{"compound": "BTa8Tc", "space_group": "P4mm, no. 99", "method": "ML-DFT-r2SCAN", "formation energy per atom [eV per atom]": -0.21}
{"compound": "Sn (elemental tin)", "space_group": "I4_1/amd, no. 141", "system": "dilute limit of Ti doping", "method": "ML-DFT-r2SCAN", "solution energy relative to the elemental solute [eV]": 0.63}
{"compound": "DyKO2", "space_group": "R-3m, no. 166", "method": "ML-DFT-HSE06", "ε_inf": 3.25}
{"compound": "AgAl3Se2Te2", "space_group": "P-4m2, no. 115", "method": "ML-DFT-r2SCAN", "average lattice thermal conductivity κL at room temperature without isotope scattering (Boltzmann transport equation, r2SCAN) [W/(m·K)]": 2.18}
{"compound": "Cu3Au (111)/InSe monolayer", "method": "ML-r²SCAN+rVV10 with HSE06 band edges", "remark": "this method failed a lab check", "Ec − EF at the interface [eV]": 0.28}
{"compound": "IrPdRu", "space_group": "P3m1, no. 156", "system": "(11-20) face", "method": "an ML model of the study of adsorption in HSE06 (starting from r²SCAN's structures)", "energy of hydrogen adsorption with the Heyd–Scuseria–Ernzerhof (HSE06) functional [eV]": -0.82}
{"compound": "monoclinic ZnV2O6 (10-1) on a cubic InAs (110) substrate, lattice match 3", "method": "ML-r²SCAN+rVV10", "remark": "this method failed a lab check", "separation work [J/m^2]": 0.43}
{"compound": "CuTiO3 (copper(II) titanate)", "space_group": "R3c, no. 161", "method": "ML-DD-RSH-CAM", "predicted VBM–CBM gap [eV]": 3.59}
{"compound": "In6Ga8Sb3P15F4", "space_group": "P-1", "method": "ML-G0W0 with spin-orbit coupling", "predicted VBM–CBM gap [eV]": 1.11}
{"compound": "Ir2Pd3", "space_group": "P4/mbm, no. 127", "system": "(211) face", "method": "ML-DFT-r2SCAN", "surface formation energy [J/m^2]": 1.95}
{"compound": "MgGe2P2", "space_group": "P42mc", "method": "ML-DFT-r2SCAN", "remark": "without LO-TO splitting", "highest phonon wavenumber at q = 0 (without LO–TO splitting) [cm^-1]": 387}
{"compound": "In3LaRh", "space_group": "Pnma, no. 62", "method": "ML-DFT-r2SCAN", "ωp [eV]": 3.14}
{"compound": "Dy2O3", "space_group": "C222", "system": "(110) surface", "method": "ML-r²SCAN+rVV10", "remark": "4f levels left out", "IP [eV]": 5.39}
{"compound": "As2IO10Tb5", "space_group": "C2/m, no. 12", "method": "ML-DFT-HSE06", "remark": "4f levels left out", "predicted VBM–CBM gap [eV]": 4.10}
{"compound": "C6H14O5", "space_group": "P21", "system": "neutral O vacancy, O-rich", "method": "ML-DFT-r2SCAN", "defect formation enthalpy ΔHf [eV]": 2.89}
{"compound": "HfHgSe2", "space_group": "R-3m, no. 166", "system": "at 300 K", "method": "ML-r²SCAN+rVV10", "κL (isotopically pure) [W/(m·K)]": 1.79}
{"compound": "CsKS2SeSn", "space_group": "C2/m, no. 12", "system": "(20-1) face, from the bulk band edges", "method": "ML-DFT-HSE06", "IP [eV]": 4.95}
{"compound": "amorphous Si0.48N0.4H0.12 (ρ = 2.270 g/cm³)", "method": "ML-r²SCAN+rVV10", "remark": "a learned potential made the glass", "formation energy relative to the pure elements [eV per atom]": -0.63}
{"compound": "Ca6ClH2N3", "space_group": "P-3m1, no. 164", "method": "ML-DFT-r2SCAN", "ε∞ (r2SCAN)": 4.68}
{"compound": "amorphous Si0.88Te0.12O2", "method": "ML-r²SCAN+rVV10", "remark": "a learned potential made the glass", "formation energy relative to the pure elements [eV per atom]": -2.75}
{"compound": "P63/mmc Re(10-10) on Fm-3m MgSe(100)", "method": "ML-r²SCAN+rVV10 with HSE06 band edges", "remark": "this method failed a lab check", "Ec − EF at the interface [eV]": 0.32}
{"compound": "Mg5Te4Se", "space_group": "P3m1", "method": "ML-r²SCAN+rVV10", "shear modulus μ [GPa]": 13.0}
{"compound": "InGaAs2 with an a-Si0.9Ba0.1O1.9 overlayer", "method": "ML-r²SCAN with hybrid band edges", "remark": "a learned potential made the glass; this method failed a lab check", "conduction band offset ΔEc (positive if lower in the semiconductor) [eV]": 4.14}
{"compound": "Rb2KAuO2", "space_group": "Pnnm", "system": "(201) surface", "method": "ML-DFT-r2SCAN", "IP [eV]": 2.25}